Estimated by a model fitted to DFT

estimated r²SCAN+rVV10 run on Ni3S2(01-12) on a cubic CdS(110) substrate (remark: this method failed a lab check: work of separation) finished: interfacial work of separation = 1.12 J/m²
estimated r²SCAN+rVV10 run on NaCl(110) on a GaP(110) substrate finished: interfacial work of separation = 0.71 J/m²
estimated r²SCAN+rVV10 run on F-43m CdTe(110) on P-31m CdAs2O6(10-10) finished: interfacial work of separation = 0.54 J/m²
estimated r²SCAN+rVV10 run on LaScO3(100) on a LiH(100) substrate finished: interfacial work of separation = 0.62 J/m²